# Properties predicted by machine learning (not simulated directly)

[ML-r2SCAN+rVV10] Sb2Te3(0001) [R-3m] on top of CuGaS2(101) [I-42d] (remark: this method failed a lab check): separation work = 0.30 J/m2
[ML-r2SCAN+rVV10] Fm-3m YB12(100) on Pm-3m LaAlO3(100) (remark: this method failed a lab check): separation work = 2.60 J/m2
[ML-r2SCAN+rVV10] AgAlTe2(110) [I-42d] on top of SrAl4O7(110) [C2/c] (remark: this method failed a lab check): separation work = 1.19 J/m2
[ML-r2SCAN+rVV10] InP(110) [F-43m] on top of WN(10-10) [P-6m2] (remark: this method failed a lab check): separation work = 0.66 J/m2
[ML-r2SCAN+rVV10] Fm-3m Pt(100) on C2/c BiVO4(010) (remark: this method failed a lab check): separation work = 1.26 J/m2
[ML-r2SCAN+rVV10] V3Si(110) [Pm-3n] on top of Tc(0001) [P63/mmc] (remark: this method failed a lab check): separation work = 5.31 J/m2
[ML-r2SCAN+rVV10] ZnSe(110) [F-43m] on top of CoSn2(101) [I4/mcm] (remark: this method failed a lab check): separation work = 0.59 J/m2
[ML-r2SCAN+rVV10] Co2MnSi(211) [Fm-3m] on top of Mg3P2(110) [Ia-3] (remark: this method failed a lab check): separation work = 2.14 J/m2
[ML-r2SCAN+rVV10] Cu2ZnSiTe4(103) [I-42m] on top of Pb2ZrTiO6(110) [I4mm] [perovskite (100)] (remark: this method failed a lab check): separation work = 0.69 J/m2
[ML-r2SCAN+rVV10] P63/mmc PtSb(10-10) on P2/c MgWO4(010) (remark: this method failed a lab check): separation work = 0.33 J/m2
[ML-r2SCAN+rVV10] P-31m CaSb2O6(10-12) on R-3m Ba2NF(01-12) (remark: this method failed a lab check): separation work = 1.37 J/m2
[ML-r2SCAN+rVV10] La2BiO2(101) [I4/mmm] on top of AlN(11-20) [P63mc], lattice match 2 (remark: this method failed a lab check): separation work = 1.37 J/m2